Learned estimates of DFT results for possibly hypothetical materials (not calculations)

Within ML-HSE, RhBe$_{8}$Zn$_{7}$S$_{16}$ (P1) is found to have an estimated energy gap of 1.8 eV.
Within ML-r²SCAN, the Al$_{3}$MnTi$_{2}$(1 1 0) surface (Cmmm) is found to have a vacuum work function of 4.0 eV.
Within ML-r2SCAN with HSE06 band edges, diamond (110) contacted by CuS$_{2}$ (remark: this method failed a lab check) is found to have a Schottky barrier to the conduction band of 3.5 eV.
Within ML-r2SCAN with HSE06 band edges, Zr substituting for Lu in LuSeO$_{3}$F (P2$_{1}$/m) (in the growth that favours it most) (remark: further charges may be stable) is found to have a defect formation energy E^f for a mid-gap Fermi level of 0.9 eV.
Si (100) contacted by RhBi, with segregated Se was studied in ML-r2SCAN with HSE06 band edges (remark: this method failed a lab check), where its Schottky barrier to the conduction band equals 0.5 eV.
Within ML-r²SCAN, MgPdCuAu (Pmmm) is found to have a ΔH$_{f}$ of -0.4 eV/atom.
Within ML-HSE, BaBiO$_{4}$B (C2/m) is found to have an estimated energy gap of 4.4 eV.
Im-3m W(100) on Immm CsS(011) was studied in ML-r2SCAN+rVV10 with HSE06 band edges (remark: this method failed a lab check), where its Schottky barrier to the conduction band equals 1.9 eV.
Within ML-r²SCAN, the (010) surface of InAl2Sb3 (Cc) is found to have an E$_{vac}$ − E$_{VBM}$ of 5.0 eV.
FeVSc$_{2}$C$_{4}$ (Pnnm) was studied in ML-r²SCAN, where its incompressibility equals 197 GPa.
the PbZrO$_{3}$/Y$_{0.5}$Bi$_{0.5}$Al$_{0.25}$Sc$_{0.75}$O$_{3}$ heterojunction, coherently strained to (001)-oriented LaScO$_{3}$ was studied in an ML model of a dielectric-dependent hybrid with spin–orbit coupling (remark: this method failed a lab check), where its CBM of Y$_{0.5}$Bi$_{0.5}$Al$_{0.25}$Sc$_{0.75}$O$_{3}$ relative to PbZrO$_{3}$ equals 0.6 eV.
Co$_{7}$PdO$_{8}$ (P$\bar{4}$) (temperature: 300) was studied in ML-r²SCAN, where its directionally averaged lattice thermal conductivity κ$_{l}$ at 300 K for a monoisotopic composition (Peierls–Boltzmann equation, r2SCAN) equals 15 W/m-K.
Within ML-r²SCAN, a neutral vacant Ru site in Ga$_{3}$Ru$_{3}$Mn$_{3}$V$_{2}$Ti (Imm2) (Ru-rich) is found to have an E$_{form}$ of 1.5 eV.
Ti$_{2}$CrNa$_{2}$Se$_{6}$ (P$\bar{1}$) was studied in ML-r²SCAN, where its average electron effective mass equals 1.9 m0.
Co$_{2}$BaRbBr$_{8}$ (P$\bar{1}$) was studied in ML-r2SCAN+U+rVV10, where its average electron effective mass equals 25 m0.
S in Al at 500 K was studied in ML-r²SCAN, where its free energy change per solute atom on segregation from the bulk to grain boundaries equals -1.1 eV.